formula & space group & system & method & remark & (-/0) CTL above the VBM [eV] \\
\hline
tetragonal ordered In$_{0.5}$Ga$_{0.5}$P & No. 122 & magnesium substituting for gallium & ML-r2SCAN with HSE06 band edges & further charges may be stable & 0.03 \\